Estimates, from a fitted model

Columns: ML-estimated lattice constant a [Å]; ML-estimated bulk modulus [gigapascals]; ML-estimated volume per atom [Å³]; ML-estimated thermal conductivity [W/(m K)]
tetragonal lutetium praseodymium vanadium oxide Lu₀.₂₄Pr₀.₇₆VO₄ (I4₁/amd, No. 141): 7.42 120 14.28 6.2
trigonal Rb₃YP₂O₈ (P3̄m1, No. 164): 6.067 52 16.09 1.57
P-62m RbLaCd: 7.25 15 42.8 5.8
cubic neodymium lanthanum zirconium oxide Nd₀.₄₉La₁.₅₁Zr₂O₇ (Fd3̄m, No. 227): 11.22 160 14.21 1.57
rhombohedral samarium telluride Sm₀.₉₄Te₀.₀₆ (R3̄m, No. 166): 7.17 40 32.9 4.66
tetragonal strontium tin ruthenium sulfide Sr₃SnRuS₇ (I4/mmm, No. 139): 10.33 49 23.4 0.86
cubic HfTaTiNbVN₅ (Fm3̄m, No. 225): 3.785 280 10.43 10.9
cubic calcium nickel antimonide CaNiSb (F4̄3m, No. 216): 5.071 69 22.0 23.3
cubic Co₃Mo₃C₀.₉N₀.₁ (Fd3̄m, No. 227): 11.47 320 11.85 4.02
R-3m BiMgPO: 3.885 59 18.92 7.3
cubic Ce-Pd-Co compound CePdCo₂ (Fm3̄m, No. 225): 5.231 130 15.59 19.7
tetragonal zinc tin rhodium phosphide Zn₁₀SnRh₁₈P₈ (P4/mbm, No. 127): 7.65 180 13.71 14.6
tetragonal Y₀.₉₇Co₀.₀₃PO₄ (I4₁/amd, No. 141): 7.26 150 11.99 9.7
tetragonal Ga-Hf-Pt compound Ga₀.₄Hf₀.₆Pt₃ (P4/mbm, No. 127): 4.715 240 15.43 15.2
tetragonal strontium osmium oxide Sr₂OsO₄ (I4₁/a, No. 88): 4.348 160 13.86 5.3
tetragonal calcium tin nitride Ca₂SnN₂ (P4₂/mbc, No. 135): 6.65 74 17.76 3.44
hexagonal Ca-In-Pt compound Ca₃In₄Pt₈ (P6₃mc, No. 186): 6.015 120 19.56 36.8
P312 KCdLi3C6O6: 6.63 40 12.23 2.14
trigonal SnB₂S₃F₂ (P31m, No. 157): 5.338 41 15.69 3.98
cubic Zn₄TeO₇ (F4̄3m, No. 216): 7.89 160 11.20 4.33
rhombohedral iron silicide Fe₄Si (R3̄m, No. 166): 5.192 160 11.41 22.2
P4/nmm NdFeAsO0.8F0.2: 3.995 100 17.00 2.82
cubic lanthanum strontium cobalt antimonide La₀.₁₆₄₉Sr₀.₀₀₅₁Co₄Sb₁₁.₆₄ (Im3̄, No. 204): 9.55 90 23.0 7.2
tetragonal cesium rubidium cobalt oxide Cs₄Rb₂Co₂O₅ (P4₂/mnm, No. 136): 7.57 33 24.5 0.76